monoclinic VCl2·2H2O (C2/m), (110) face, from the bulk band edges by ML-r2SCAN+U+rVV10 => VBM depth below vacuum 5.18 eV